Approximate values from a learned model for real and hypothetical materials.

an ML model of a dielectric-dependent hybrid with spin–orbit coupling run on β-Al1.5In0.5O3/β-Al1.25Ga0.75O3 on β-Al0.5Ga1.5O3(010) (remark: this method failed a lab check) finished: Ec(second layer) - Ec(first layer) = 0.6 eV
an ML model of a dielectric-dependent hybrid with spin–orbit coupling run on La0.5Bi0.5Al0.75Sc0.25O3–strontium zirconate heterointerface grown on SrTiO3(001) (remark: this method failed a lab check) finished: Ec(second layer) - Ec(first layer) = 1.0 eV
an ML model of a dielectric-dependent hybrid with spin–orbit coupling run on KNb0.75Ta0.25O3–Ca0.5Ba0.5TiO3 heterointerface grown on K0.5Ag0.5TaO3(001) (remark: this method failed a lab check) finished: Ec(second layer) - Ec(first layer) = 0.5 eV
an ML model of a dielectric-dependent hybrid with spin–orbit coupling run on strontium germanate–LaLu0.25Sc0.75O3 heterointerface grown on SrSnO3(001) (remark: this method failed a lab check) finished: Ec(second layer) - Ec(first layer) = 3.9 eV
an ML model of a dielectric-dependent hybrid with spin–orbit coupling run on potassium niobate–silver tantalate heterointerface grown on BaSnO3(001) (remark: this method failed a lab check) finished: Ec(second layer) - Ec(first layer) = 0.7 eV
an ML model of a dielectric-dependent hybrid with spin–orbit coupling run on NaSb0.25Nb0.75O3–potassium niobate heterointerface grown on Sr0.5Pb0.5TiO3(001) (remark: this method failed a lab check) finished: Ec(second layer) - Ec(first layer) = -0.5 eV
an ML model of a dielectric-dependent hybrid with spin–orbit coupling run on SrSn0.5Zr0.5O3–sodium antimonate heterointerface grown on Ba0.5Pb0.5TiO3(001) (remark: this method failed a lab check) finished: Ec(second layer) - Ec(first layer) = -4.0 eV
an ML model of a dielectric-dependent hybrid with spin–orbit coupling run on strontium zirconate–sodium niobate heterointerface grown on GdAlO3(001) (remark: this method failed a lab check) finished: Ec(second layer) - Ec(first layer) = -2.1 eV
an ML model of a dielectric-dependent hybrid with spin–orbit coupling run on Na0.5K0.5NbO3–Bi0.5Y0.5ScO3 heterointerface grown on La0.5Bi0.5Al0.75Sc0.25O3(001) (remark: this method failed a lab check) finished: Ec(second layer) - Ec(first layer) = 2.1 eV
an ML model of a dielectric-dependent hybrid with spin–orbit coupling run on BiLu0.25Al0.75O3–strontium titanate heterointerface grown on SrTiO3(001) (remark: this method failed a lab check) finished: Ec(second layer) - Ec(first layer) = -0.1 eV
an ML model of a dielectric-dependent hybrid with spin–orbit coupling run on β-Al1.25In0.25Ga0.5O3/β-Al1.5In0.25Ga0.25O3 on β-Al0.5Ga1.5O3(−201) (remark: this method failed a lab check) finished: Ec(second layer) - Ec(first layer) = 0.2 eV
an ML model of a dielectric-dependent hybrid with spin–orbit coupling run on lanthanum scandate–SrTi0.75Zr0.25O3 heterointerface grown on NdScO3(001) (remark: this method failed a lab check) finished: Ec(second layer) - Ec(first layer) = -2.5 eV
an ML model of a dielectric-dependent hybrid with spin–orbit coupling run on β-Al1.25Ga0.75O3/β-Al1.25In0.25Ga0.5O3 on β-Ga2O3(001) (remark: this method failed a lab check) finished: Ec(second layer) - Ec(first layer) = -0.4 eV
an ML model of a dielectric-dependent hybrid with spin–orbit coupling run on La0.5Y0.5Al0.5In0.5O3/Ba0.5Pb0.5HfO3 on SrTiO3(001) (remark: this method failed a lab check) finished: Ec(second layer) - Ec(first layer) = -1.9 eV
an ML model of a dielectric-dependent hybrid with spin–orbit coupling run on BaZrO3/La0.5Bi0.5InO3 on SrTiO3(001) (remark: this method failed a lab check) finished: Ec(second layer) - Ec(first layer) = 0.0 eV
an ML model of a dielectric-dependent hybrid with spin–orbit coupling run on strontium germanate–strontium titanate heterointerface grown on AgTaO3(001) (remark: this method failed a lab check) finished: Ec(second layer) - Ec(first layer) = 1.4 eV
an ML model of a dielectric-dependent hybrid with spin–orbit coupling run on Bi0.5La0.5LuO3–KNb0.75Ta0.25O3 heterointerface grown on SrSnO3(001) (remark: this method failed a lab check) finished: Ec(second layer) - Ec(first layer) = -1.8 eV
an ML model of a dielectric-dependent hybrid with spin–orbit coupling run on β-AlGa0.5In0.5O3–β-Al1.25In0.5Ga0.25O3 heterointerface grown on β-AlIn0.25Ga0.75O3(−201) (remark: this method failed a lab check) finished: Ec(second layer) - Ec(first layer) = 0.3 eV
an ML model of a dielectric-dependent hybrid with spin–orbit coupling run on lead metastannate–yttrium indium oxide heterointerface grown on BaZr0.75Sn0.25O3(001) (remark: this method failed a lab check) finished: Ec(second layer) - Ec(first layer) = 1.1 eV
an ML model of a dielectric-dependent hybrid with spin–orbit coupling run on potassium tantalate–Pb0.5Ba0.5HfO3 heterointerface grown on AgTaO3(001) (remark: this method failed a lab check) finished: Ec(second layer) - Ec(first layer) = 0.9 eV
an ML model of a dielectric-dependent hybrid with spin–orbit coupling run on strontium zirconate–Sr0.5Ca0.5Hf0.75Sn0.25O3 heterointerface grown on NdGaO3(001) (remark: this method failed a lab check) finished: Ec(second layer) - Ec(first layer) = 0.8 eV
an ML model of a dielectric-dependent hybrid with spin–orbit coupling run on lead titanate–Pb0.5Ba0.5SnO3 heterointerface grown on LSAT(001) (remark: this method failed a lab check) finished: Ec(second layer) - Ec(first layer) = -0.1 eV
an ML model of a dielectric-dependent hybrid with spin–orbit coupling run on strontium stannate–AgNb0.5Ta0.5O3 heterointerface grown on SrTiO3(001) (remark: this method failed a lab check) finished: Ec(second layer) - Ec(first layer) = -0.7 eV
an ML model of a dielectric-dependent hybrid with spin–orbit coupling run on β-Al1.5In0.25Ga0.25O3–β-Al0.75In0.5Ga0.75O3 heterointerface grown on β-Al0.25In0.25Ga1.5O3(010) (remark: this method failed a lab check) finished: Ec(second layer) - Ec(first layer) = -1.0 eV
an ML model of a dielectric-dependent hybrid with spin–orbit coupling run on β-Ga1.75Al0.25O3–β-Ga1.5In0.5O3 heterointerface grown on β-AlIn0.25Ga0.75O3(−201) (remark: this method failed a lab check) finished: Ec(second layer) - Ec(first layer) = -0.4 eV
an ML model of a dielectric-dependent hybrid with spin–orbit coupling run on Ca0.5Sr0.5TiO3–strontium titanate heterointerface grown on SrTiO3(001) (remark: this method failed a lab check) finished: Ec(second layer) - Ec(first layer) = -0.1 eV
an ML model of a dielectric-dependent hybrid with spin–orbit coupling run on PbSn0.25Zr0.75O3–BaHf0.25Zr0.75O3 heterointerface grown on Sr0.5Pb0.5Hf0.75Ge0.25O3(001) (remark: this method failed a lab check) finished: Ec(second layer) - Ec(first layer) = 0.9 eV
an ML model of a dielectric-dependent hybrid with spin–orbit coupling run on YLuO3/SrTiO3 on SrTiO3(001) (remark: this method failed a lab check) finished: Ec(second layer) - Ec(first layer) = -3.2 eV
an ML model of a dielectric-dependent hybrid with spin–orbit coupling run on β-Ga0.75Al1.25O3–β-In0.25Al0.75GaO3 heterointerface grown on β-Al0.25In0.25Ga1.5O3(010) (remark: this method failed a lab check) finished: Ec(second layer) - Ec(first layer) = -0.7 eV
an ML model of a dielectric-dependent hybrid with spin–orbit coupling run on Y0.5Bi0.5LuO3/SrHfO3 on KNbO3(001) (remark: this method failed a lab check) finished: Ec(second layer) - Ec(first layer) = 0.6 eV
an ML model of a dielectric-dependent hybrid with spin–orbit coupling run on potassium niobate–calcium titanate heterointerface grown on K0.5Ag0.5NbO3(001) (remark: this method failed a lab check) finished: Ec(second layer) - Ec(first layer) = 0.8 eV
an ML model of a dielectric-dependent hybrid with spin–orbit coupling run on β-In0.5Ga1.5O3/β-Al0.5In0.5GaO3 on β-Al0.5Ga1.5O3(−201) (remark: this method failed a lab check) finished: Ec(second layer) - Ec(first layer) = 0.3 eV